Machine-learning estimates, not calculations

| compound | method | remark | result |
|---|---|---|---|
| Cmc2_1 ZrGeTe4(010)/Pnma LaRhO3(001) stack | estimated r²SCAN+rVV10 | - | work of separation per unit area 0.72 J m-2 |
| Fm-3m Pt(111)/Pm-3m CsPbF3(110) stack | estimated r²SCAN+rVV10 | this method failed a lab check: work of separation | work of separation per unit area 0.76 J m-2 |
| CuZn(110) in contact with Si-terminated W5Si3(110) (W5Si3 type) | estimated r²SCAN+rVV10 | this method has passed no lab check, and failed one on pairs that react | interface separation energy 2.53 J m-2 |
| Fd-3m SrPd2(110)/Fm-3m ThO2(110) stack | estimated r²SCAN+rVV10 | this method failed a lab check: work of separation | work of separation per unit area 1.31 J m-2 |
| Pnma TiSi(001) on P63/mmc MoS2(0001) | estimated r²SCAN+rVV10 | this method failed a lab check: work of separation | work of separation per unit area 0.68 J m-2 |
| Pm-3n Mo3Si(100)/Pm-3m Ni3Si(100) stack | estimated r²SCAN+rVV10 | - | work of separation per unit area 5.39 J m-2 |
| Pnnm PtGe2(110)/R-3m Bi2Te2S(0001) stack | estimated r²SCAN+rVV10 | this method failed a lab check: work of separation | work of separation per unit area 0.33 J m-2 |
| I4/mmm In(101)/P4_2/mnm V8N(100) stack | estimated r²SCAN+rVV10 | - | work of separation per unit area 3.01 J m-2 |
| I-42d CuAlTe2(001) on P-3m1 Mg3Sb2(10-11) | estimated r²SCAN+rVV10 | - | work of separation per unit area 0.35 J m-2 |
| Pm-3m YMg(100) on P63/mmc Hf(0001) | estimated r²SCAN+rVV10 | - | work of separation per unit area 2.64 J m-2 |
| R-3c LaCuO3(11-20)/Ibam V6Si5(011) stack | estimated r²SCAN+rVV10 | - | work of separation per unit area 3.64 J m-2 |
| Pnma TiSi(110)/I4/mmm In(110) stack | estimated r²SCAN+rVV10 | - | work of separation per unit area 1.66 J m-2 |